formula & symmetry & theory & result \\
\hline
Si1 Te5 & No. 148 & ML-r2SCAN+rVV10 & B/G ratio 1.94 \\
F6 Ge1 Na1 Rb1 & No. 149 & ML-HSE06 & electronic polarizability volume 7.7 Å³ per formula unit \\
Ni1 S4 Sc2 & No. 8 & ML-r2SCAN shifted to the HSE06 gap & double refraction for 589 nm light 0.35 \\
Ag1 Au1 Na2 O4 & No. 182 & ML-r²SCAN & highest zone-centre LO frequency 631 1/cm \\